Machine-learning estimates for real and hypothetical materials (not calculations)

intermetallic MgSc12Al5Rh3 (space group P2/m) was studied in ML-r2SCAN, where its energy of formation equals -0.53 eV per atom.